Surrogate-model predictions

monoclinic HfO2, Sc on Hf's site next to interstitial Cr / surrogate HSE06 / binding energy at E_F = the conduction band's bottom -0.2 eV